Surrogate-model predictions

compound & symmetry & case & theory & result \\
\hline
m-ZrO$_{2}$ & - & strontium incorporated on the zirconium sublattice complexed with iron incorporated on the zirconium sublattice & surrogate hybrid DFT (HSE06) & pair binding energy (positive if bound) for E$_{F}$ = E$_{v}$ + E$_{g}$/2 -0.1 eV \\
monoclinic HfO$_{2}$ & No. 14 & manganese at an interstitial site complexed with yttrium incorporated on the hafnium sublattice & surrogate hybrid DFT (HSE06) & pair binding energy (positive if bound) for Y$_{\mathrm{Hf}}$[-1] + Mn$_{\mathrm{i}}$[+4] -> (Y$_{\mathrm{Hf}}$-Mn$_{\mathrm{i}}$)[+3] 1.16 eV \\
quartz (SiO$_{2}$) & No. 154 & zinc incorporated on the silicon sublattice complexed with carbon incorporated on the silicon sublattice & ML-predicted hybrid DFT (HSE06) & pair binding energy (positive if bound) for C$_{\mathrm{Si}}$[+1] + Zn$_{\mathrm{Si}}$[0] -> (C$_{\mathrm{Si}}$-Zn$_{\mathrm{Si}}$)[+1] 1.33 eV \\